{"formula": "interface between sodium (110) and wurtzite-structured beryllium oxide (11−20)", "xc": "ML-r2SCAN+rVV10 with HSE06 band edges", "Schottky barrier to the conduction band [eV]": 3.53}